Surrogate-model predictions

{"compound": "monoclinic HfO2", "system": "tin atom occupying a hafnium site beside beryllium substituting for hafnium", "method": "estimated HSE06", "remark": "shallow levels aren't counted", "location of ε(0/-2) above the valence band edge [eV]": 1.46}
{"compound": "m-ZrO2", "system": "substitutional P on the Zr site as a nearest neighbour of substitutional Cl on the O site", "method": "estimated HSE06", "binding energy of the complex formed via Cl_O(+3) + P_Zr(+2) → Cl_O–P_Zr(+5) [eV]": 0.4}
{"compound": "cubic Sc2O3", "system": "nearest-neighbor pair of a Cu_i interstitial and B at a Sc site", "method": "ML-HSE06", "remark": "shallow levels aren't counted", "position of the +2/+1 level above the VBM [eV]": 2.46}
{"compound": "crystalline InGaZnO4, with Ga and Zn ordered in rows", "system": "nearest-neighbor pair of Si on the In site and Nb at a Zn site", "method": "ML-predicted HSE06", "pair binding energy at total charge +3 [eV]": -0.31}
{"compound": "silicon", "system": "Pd_Si substitutional defect in the first coordination shell of Ag at a site normally held by Si", "method": "ML-predicted HSE06", "binding energy (attraction positive) for Ag_Si(0) + Pd_Si(0) → Ag_Si–Pd_Si(0) [eV]": 1.58}
{"compound": "4H-SiC", "space_group": "P63mc", "system": "Pt on the Si sublattice paired with the Cl-on-Si substitution at nearest-neighbour distance", "method": "surrogate HSE06", "remark": "shallow levels aren't counted", "E(+2/+1) − E_VBM [eV]": 1.04}
{"compound": "θ-Al2O3", "system": "one Si atom in place of a host Al atom immediately neighbouring a single P atom replacing O", "method": "ML-predicted HSE06", "binding energy (positive if they attract) (Fermi level at mid-gap) [eV]": 1.38}
{"compound": "α-quartz SiO2", "system": "F_O-O_Si complex", "method": "estimated HSE06", "remark": "shallow levels aren't counted", "transition level above valence band (+2/+1) [eV]": 0.43}
{"compound": "B4 ZnO", "system": "nearest-neighbour pair of a vacancy left by a missing O atom and a single C atom replacing O", "method": "estimated HSE06", "Fermi-level-dependent binding energy at the conduction band's bottom [eV]": 0.32}
{"compound": "wurtzite GaN", "system": "Be_Ga substitution next to substitutional Y on the Ga sublattice", "method": "ML-estimated HSE06", "pair binding energy at total charge 0 [eV]": 0.36}
{"compound": "hexagonal La2O3", "space_group": "P-3m1", "system": "first-neighbour pair formed by a single Ti atom replacing La and one Si atom in place of a host La atom", "method": "ML-estimated HSE06", "binding energy with the Fermi level at the conduction band's bottom [eV]": 0.38}
{"compound": "bulk hexagonal BN", "system": "Cd_int, q = 0", "method": "ML-predicted HSE06", "activation energy for migration [eV]": 0.08}
{"compound": "HfZrO4", "space_group": "Pc", "system": "Sb on Hf's site next to interstitial Zr, an ordered alloy", "method": "estimated HSE06", "remark": "shallow levels aren't counted", "transition level above valence band (-1/-2) [eV]": 5.11}
{"compound": "zinc-blende GaAs", "system": "Zn substituting for Ga paired with one Li atom in place of a host Ga atom at nearest-neighbour distance", "method": "surrogate HSE06", "pair binding energy for a Fermi level at mid-gap [eV]": -0.56}
{"compound": "bixbyite Y2O3", "system": "Be on Y's site next to S on O's site", "method": "ML-predicted HSE06", "remark": "shallow levels aren't counted", "position of the +1/-1 level above the VBM [eV]": 2.34}
{"compound": "β-Ga2O3", "space_group": "C2/m", "system": "nearest-neighbour configuration of C on the O sublattice and substitutional Mo on the Ga site", "method": "ML-HSE06", "binding energy for E_F pinned at the conduction band's bottom [eV]": 0.88}
{"compound": "rutile GeO2", "system": "nearest-neighbor pair of silicon in place of one germanium atom and aluminum substituting for germanium", "method": "estimated HSE06", "binding energy at E_F = the valence band's top [eV]": 0.14}
{"compound": "zinc-blende CdTe", "system": "S_Te-O_i complex", "method": "ML-predicted HSE06", "binding energy with the Fermi level at mid-gap [eV]": 0.36}
{"compound": "hafnon (HfSiO4)", "system": "Cd_Hf-Ge_Hf complex", "method": "ML-HSE06", "energy released by the reaction Cd_Hf(0) + Ge_Hf(0) → Cd_Hf–Ge_Hf(0) [eV]": 0.37}
{"compound": "anatase TiO2", "space_group": "I41/amd", "system": "carbon replacing an oxygen atom next to substitutional niobium on the titanium sublattice", "method": "ML-estimated HSE06", "fixed-charge binding energy for C_O(+1) + Nb_Ti(+1) → C_O–Nb_Ti(+2) [eV]": 0.04}
{"compound": "zinc-blende InP", "system": "Zn occupying one In site adjacent to substitutional Ti on the In site", "method": "ML-HSE06", "neutral complex dissociation energy [eV]": 1.33}
{"compound": "bulk 2H-WSe2", "system": "Fe_W-Re_W complex", "method": "ML-HSE06", "binding energy with pair and constituents neutral [eV]": 0.09}